Learned estimates of DFT results for known or invented materials (not first-principles results):

crystal; functional; grain-boundary segregation free energy ΔG_seg [eV]
Ca in the Ni matrix (T = 600 K); ML-r2SCAN meta-GGA; -1.62
C in the Pt matrix (T = 550 K); ML-r2SCAN meta-GGA; -0.36
P in the Al matrix (T = 450 K); ML-r2SCAN meta-GGA; -0.61
Br in the Ru matrix (T = 600 K); ML-r2SCAN meta-GGA; -1.58
Zr in the Al matrix (T = 750 K); ML-r2SCAN meta-GGA; -0.43
C in Al at 900 K; ML-r2SCAN meta-GGA; -0.45
Li in hcp Co at 850 K; ML-r2SCAN meta-GGA; -0.19
Bi in the Cu matrix (T = 900 K); ML-r2SCAN meta-GGA; -1.00
Au in the Al matrix (T = 400 K); ML-r2SCAN meta-GGA; -0.47
Tl in the Al matrix (T = 550 K); ML-r2SCAN meta-GGA; -0.76
Mn in Ti at 600 K; ML-r2SCAN meta-GGA; -0.17
Ni in Au at 500 K; ML-r2SCAN meta-GGA; -0.16